Estimated by a model fitted to DFT

{"formula": "HfO2 (hafnium(IV) oxide)", "sg": "Pca21, orthorhombic", "case": "Na-Si pair (Na(Hf)–Si(O))", "xc": "ML-estimated HSE06", "remark": "shallow levels aren't counted", "(−3/−4) thermodynamic transition level above the valence band edge [eV]": 4.16}